Surrogate-model predictions

Fm-3m TiN(100) on Fm-3m Fe3Al(100) / surrogate r2SCAN+rVV10 / work of separation: 4.1 J/m²
AcOCl(001)/RbH(100) stack / surrogate r2SCAN+rVV10 / work of separation: 0.2 J/m²
BaAg5(11-21)/NdZn(100) stack / surrogate r2SCAN+rVV10 / work of separation: 2 J/m²
Ni2B(101)/ZnGeN2(100) stack / surrogate r2SCAN+rVV10 (remark: this method failed a lab check: work of separation) / work of separation: 2.7 J/m²
tetragonal YSi2(001)/RbHoS2(11-20) stack / surrogate r2SCAN+rVV10 (remark: this method failed a lab check: work of separation) / work of separation: 0.7 J/m²
P4/mmm FePt(100) on P6/mmm ZrB2(0001) / surrogate r2SCAN+rVV10 / work of separation: 4.9 J/m²
I4/mmm Mn2Au(001) on I4/mmm CsAuCl3(001) / surrogate r2SCAN+rVV10 (remark: this method failed a lab check: work of separation) / work of separation: 1.2 J/m²
Pd3Sn(111)/LaRh2(111) stack / surrogate r2SCAN+rVV10 / work of separation: 2.8 J/m²
P-6m2 ZrTe(11-20) on P2/c ZnWO4(110) / surrogate r2SCAN+rVV10 (remark: this method failed a lab check: work of separation) / work of separation: 1.5 J/m²
Mo(111)/BaZnOS(001) stack / surrogate r2SCAN+rVV10 (remark: this method failed a lab check: work of separation) / work of separation: 1.2 J/m²
ThTe(110)/HfMo2(110) stack / surrogate r2SCAN+rVV10 / work of separation: 3 J/m²
HfB12(110)/Pd4S(001) stack / surrogate r2SCAN+rVV10 / work of separation: 4.4 J/m²
Ce(111)/lithium niobate-structured LiNbO3(11−20) stack / surrogate r2SCAN+rVV10 (remark: this method failed a lab check: a work of adhesion's change between two substrates) / work of separation: 2 J/m²
Os(0001)/Nb3Te4(10-10) stack / surrogate r2SCAN+rVV10 / work of separation: 2.3 J/m²
Cu(100)/ScPtSb(110) stack / surrogate r2SCAN+rVV10 (remark: this method failed a lab check: work of separation) / work of separation: 2.6 J/m²
Ti5Te4(110)/Pt(111) stack / surrogate r2SCAN+rVV10 / work of separation: 2.5 J/m²
Pbam Y4C5(110) on P63/mmc Be(10-10) / surrogate r2SCAN+rVV10 / work of separation: 2.3 J/m²
Fddd Sc2Se3(001) on Cc Ga2Se3(010) / surrogate r2SCAN+rVV10 / work of separation: 1 J/m²
Pt3Si(10-1)/Bi2TeO5(100) stack / surrogate r2SCAN+rVV10 (remark: this method failed a lab check: work of separation) / work of separation: 0.9 J/m²
P4/nmm HfSiS(001) on Pm-3m TaIr3(100) / surrogate r2SCAN+rVV10 / work of separation: 2.3 J/m²
ZrTe2(0001)/KHoS2(0001) stack / surrogate r2SCAN+rVV10 (remark: this method failed a lab check: work of separation) / work of separation: 0.3 J/m²
Ti2InN(0001)/Sr2TiO4(001) stack / surrogate r2SCAN+rVV10 (remark: this method failed a lab check: work of separation) / work of separation: 1.2 J/m²
CrSb(10-10)/YSe(100) stack / surrogate r2SCAN+rVV10 / work of separation: 1.2 J/m²
BaCeO3(001)/cubic CdSe(110) stack / surrogate r2SCAN+rVV10 / work of separation: 1 J/m²